ML-r2SCAN+rVV10 gives rhombohedral KBa₂InTe₃ (space group R3m) an estimated energy gap of 1.64 eV.